{"formula": "bilayer TiCo2", "xc": "ML-r2SCAN+rVV10", "remark": "this method failed a lab check", "interfacial work of separation [J/m^2]": 0.39}
{"formula": "crystalline Ni3Ir gate electrode on Al2O3", "xc": "ML-r2SCAN meta-GGA", "remark": "a learned potential made the glass; this method failed a lab check", "eWF [eV]": 5.0}
{"formula": "In0.1875Ga0.8125As/In0.75Al0.25P on GaAs(001)", "xc": "ML-HSE06 + SOC", "remark": "this method failed a lab check", "hole barrier from In0.1875Ga0.8125As into In0.75Al0.25P [eV]": 0.6}
{"formula": "Bi2B6O9", "sg": "C2", "xc": "ML-r2SCAN meta-GGA", "m_h* [m_0]": 0.5}
{"formula": "cubic W2CaO4", "sg": "I-43m", "xc": "ML-r2SCAN+U", "estimated electronic band gap [eV]": 2.4}
{"formula": "amorphous Ga2O3-B2O3 (33 mol% B2O3, balance Ga2O3)", "xc": "ML-r2SCAN with HSE06's shift", "remark": "a learned potential made the glass; this method failed a lab check", "estimated Tauc bandgap E_g [eV]": 4.2}
{"formula": "Ta2NiRu", "sg": "P42/mnm", "xc": "ML-PBEsol + SOC", "electron-phonon resistivity at 300 K [μΩ·cm]": 61}
{"formula": "amorphous Al2O3-MgO-SiO2 (molar ratio 39.9:39.2:21)", "xc": "ML-r2SCAN with HSE06's shift", "remark": "a learned potential made the glass; this method failed a lab check", "estimated Tauc bandgap E_g [eV]": 5.4}